Machine-learning estimates, not calculations

* 4H-silicon carbide, beryllium–oxygen defect pair (BeC–OC): ML-estimated HSE06 binding energy (energy released on pairing) for E_F = E_v + E_g/2 2.36 eV
* diamond cubic silicon in Fd-3m, chlorine–potassium defect pair (Cl_i–K_i): ML-estimated HSE06 binding energy (energy released on pairing) for neutral defects 0.57 eV
* m-hafnium oxide, barium–carbon defect pair (Ba_Hf–C_i): surrogate HSE06 binding energy (energy released on pairing) for (Ba_Hf–C_i) (q = +2) formed from Ba_Hf (q = -2) + C_i (q = +4) 2.84 eV
* wurtzite AlN in P63mc, P on N's site next to Ti on Al's site: ML-estimated HSE06 binding energy (energy released on pairing) for p-type limit, E_F = E_v -0.87 eV
* β-gallium oxide in C2/m, silver–arsenic defect pair (AgGa–AsO): surrogate HSE06 binding energy (energy released on pairing) for n-type limit, E_F = E_c -0.43 eV